Q: What does ML-DD-RSH-CAM give for Zn$_{\mathrm{i}}$ in CoZnP$_2$O$_7$ in C2, No. 5 (remark: further charges may be stable)?
A: The transition level ε(0/+) measured from the VBM is 5.2 eV.

Q: What does ML-r²SCAN+rVV10 give for SiGe$_{10}$Te$_{14}$S$_2$ in P$\bar{1}$, No. 2?
A: The estimated energy band gap is 0.5 eV.

Task: estimate the ML-r²SCAN+rVV10 with HSE06 band edges result for O$_{\mathrm{S}}$ in CuGaZrS$_3$ (copper gallium zirconium sulfide) in Cmcm, No. 63 (remark: further charges may be stable).
Answer: transition level ε(0/+) measured from the VBM 0.0 eV

Q: What does ML-r2SCAN give for the H_C–C_H double antisite in C$_{17}$H$_{26}$N$_2$O$_9$ in P1, No. 1 (charge: 0)?
A: The formation energy of a close antisite pair is 0.3 eV.